compound  space group  case  theory  remark  result
SrCaO2  R-3m  -  ML-r2SCAN and r2SCAN+rVV10  -  electronic permittivity 3.49
IGZO(112̄0) covered by molybdenum phosphide (101̄0)  -  -  ML-r2SCAN+rVV10 with HSE06 band edges  this method failed a lab check  electron barrier 0.06 eV
monoclinic Ru₅Bi₈ intermetallic  P2/m, #10  (100) surface  ML-RPBE  -  adsorption energy of C by RPBE 3.64 eV
monoclinic tantalum aluminum iron germanide (Ta₃AlFeGe)  C2, #5  (001) surface  ML-DFT (r2SCAN)  -  surface energy 2.39 J/m2
monolayer PdSe2 on NbC(100)  -  -  ML-r2SCAN+rVV10  -  unrelaxed work of separation 1.24 J/m²
Ge2S3  Pca21  -  ML-r2SCAN+rVV10  -  predicted band gap 1.63 eV
amorphous Ga-S-Se-As (27 at.% S, 23 at.% Se and 20 at.% As, balance Ga)  -  -  an ML model of a learned potential  -  density 4.01 g/cm³
tetragonal NaSmYSi₂Ge₂Ir₃  P4/nmm, #129  -  ML-hybrid DFT (HSE06)  4f levels left out  predicted band gap 0.00 eV
rubidium selenide (110)/strontium bismuth tantalate (100)  -  -  ML-r2SCAN+rVV10 with HSE06 band edges  -  valence offset (film less substrate) 1.69 eV
orthorhombic thallium copper hafnium sulfide (TlCuHfS₃)  Cmcm, #63  temperature: 300  ML-DFT (r2SCAN)  -  mean lattice thermal conductivity with one isotope of each element at 300 K by the Boltzmann equation in r2SCAN 1.47 W/(m K)
amorphous Si:H (51 at.% H, ρ = 2.146 g/cm³)  -  -  ML-r2SCAN+rVV10  a learned potential made the glass  formation energy 0.22 eV/atom
monoclinic molybdenum mercury phosphide (MoHg₈P₁₅)  Cm, #8  (101̄) surface  ML-r2SCAN+rVV10  -  work function 4.77 eV